Note: every value here is a machine-learned estimate of the named method's result; none was calculated or measured. Some random noise has been added.

Estimated interface segregation energy (lowest-energy interface site minus semiconductor bulk site) for interstitial Ag at an interface site in the Pd (fcc)/Si(111) stack (remark: an idealized interface) (estimated r2SCAN): -2.1 eV.
Estimated r2SCAN puts the bulk-to-interface transfer energy (dopant energy at the best interface site minus that in the semiconductor) for the amorphous SrO/SiGe(001) heterointerface hosting a single N atom replacing Si (remark: an idealized interface; a learned potential made the glass) at -1.3 eV.
The estimated r2SCAN number for the segregation energy per atom (most stable interface position minus a position inside the semiconductor) of a single O interstitial at the interface of Yb3Ge5 on Si(111) (remark: an idealized interface) is -2.0 eV.
The interface segregation energy (lowest-energy interface site minus semiconductor bulk site) that estimated r2SCAN assigns to the Er/Si(001) interface with the Be_Si substitutional defect (remark: an idealized interface) is -1.8 eV.
Here the segregation energy per dopant atom for Al on the Si sublattice at the interface of Mo3Si on Si(111) (remark: an idealized interface) is given by estimated r2SCAN as -1.5 eV.
The dopant segregation energy (best interface site relative to the semiconductor interior, negative if the interface is preferred) obtained with estimated r2SCAN for substitutional As sitting between the NbPt2 (relaxed from COD 1523673) film and the Si(111) surface (remark: an idealized interface) is about -1.0 eV.
Going by estimated r2SCAN, the segregation energy (best interface site versus semiconductor bulk, negative values favour pile-up) for an interstitial S atom at the interface of Si(110) with an overlayer of PdSi (remark: an idealized interface) should be -2.7 eV.
[estimated r2SCAN] The best-site segregation energy for the TiPt8 (relaxed from COD 1522696)/Si(110) heterointerface hosting an interstitial Cu atom (remark: an idealized interface) is about -1.3 eV.
Result for an extra Cr atom between lattice sites at the interface of Yb on SiGe(110) (remark: an idealized interface), estimated r2SCAN level, interface segregation energy (lowest-energy interface site minus semiconductor bulk site): -1.3 eV.
Going by estimated r2SCAN, the solute segregation energy (energy with the dopant at its preferred interface site less that with it in the semiconductor) for one As atom in place of a host Si atom at an interface site in the Os/Si(111) stack (remark: an idealized interface) should be -0.7 eV.
Within estimated r2SCAN, the dopant segregation energy (positive if the dopant prefers the semiconductor interior to every interface site) for Zn occupying one Si site at the junction of amorphous Ga0.9Al0.1O1.5 and Si(001) (remark: an idealized interface; a learned potential made the glass) comes to about -0.22 eV.
If estimated r2SCAN is used for the N interstitial at the interface of Nb on Ge(001) (remark: an idealized interface), the resulting minimum segregation energy (interface minus semiconductor interior, at the most favourable site) is -4.7 eV.
Note on interstitial Cu at the boundary between Si(001) and a film of ScB2 (relaxed from COD 1510831) (remark: an idealized interface): segregation energy (energy change on moving the dopant from inside the semiconductor to its most stable interface site) with estimated r2SCAN is -1.7 eV.
For reference, the estimated r2SCAN interfacial dopant segregation energy for an interstitial N atom sitting between the Gd3Si5 film and the Si(110) surface (remark: an idealized interface) is about -3.1 eV.
We report the estimated r2SCAN interface segregation energy (referenced to the dopant inside the semiconductor, negative if the best interface site attracts it) for the CaSi/Si(110) interface with a single Zn atom replacing Si (remark: an idealized interface) as -1.3 eV.
For the segregation energy of an extra Cl atom between lattice sites at the boundary between Si(001) and a film of amorphous Zn0.7Zr0.3O1.3 (remark: an idealized interface; a learned potential made the glass), estimated r2SCAN yields about -4.6 eV.
For a system consisting of C occupying one Si site at the interface between NbN and Si(001) (remark: an idealized interface), the estimated r2SCAN segregation energy (energy change on moving the dopant from inside the semiconductor to its most stable interface site) is about -0.22 eV.
